Machine-learning estimates, not calculations

ML-estimated HSE06 predicts that Zr hopping between interstitial positions in LiTaO3 (space group R3c, no. 161) (rhombohedral, +4 charge state) has a migration barrier of 3.51 eV. surrogate r²SCAN predicts that N migration by the interstitial mechanism in CdTe (space group F-43m) (zinc-blende, charge -1) has a migration barrier of 0.93 eV.